# Machine-learning estimates for possibly hypothetical materials (not first-principles results)

We ran an ML model of the study of a defect (r2SCAN+rVV10, against HSE06's band edges) on a mercury interstitial defect in tetragonal PbSnTe2 in P4/mmm (remark: further charges may be stable) and found that its defect formation energy at mid-gap under the most favorable growth conditions is 1.6 eV. When a selenium-on-zinc antisite in tetragonal CaZn4Se5 in I-4m2 (at the allowed chemical potentials that minimize its formation energy) is calculated with ML-r2SCAN with HSE06 band edges (remark: further charges may be stable), the ΔHf (EF = E_VBM + Eg/2) is 1.5 eV. We ran ML-r2SCAN with HSE06 band edges on Si vacancy in PbSi3O8 in Immm (in the growth that favours it most) (remark: further charges may be stable) and found that its ΔHf (EF = E_VBM + Eg/2) is 6.5 eV. We ran an ML model of the study of a defect (r2SCAN+rVV10, against HSE06's band edges) on a hydrogen interstitial defect in trigonal GaAsSe in P3m1 (remark: further charges may be stable) and found that its defect formation energy at mid-gap under the most favorable growth conditions is 1.3 eV. When arsenic on the selenium site in orthorhombic Lu2Al6Zn3Te4Se12 in Cmm2 (at the allowed chemical potentials that minimize its formation energy) is calculated with ML-r2SCAN+rVV10 with HSE06 band edges (remark: further charges may be stable), the ΔHf (EF = E_VBM + Eg/2) is 0.7 eV. When potassium on the barium site in orthorhombic BaSbO2Cl in Cmcm (at the allowed chemical potentials that minimize its formation energy) is calculated with ML-r2SCAN with HSE06 band edges (remark: further charges may be stable), the ΔHf (EF = E_VBM + Eg/2) is -0.3 eV. When a hydrogen interstitial defect in tetragonal LiGeBO4 in I-4 (at the allowed chemical potentials that minimize its formation energy) is calculated with ML-r2SCAN with HSE06 band edges (remark: further charges may be stable), the ΔHf (EF = E_VBM + Eg/2) is 1.1 eV. When lithium on the calcium site in tetragonal Ca7Si2P8 in P41 (at the allowed chemical potentials that minimize its formation energy) is calculated with ML-r2SCAN+rVV10 with HSE06 band edges (remark: further charges may be stable), the ΔHf (EF = E_VBM + Eg/2) is 0.8 eV.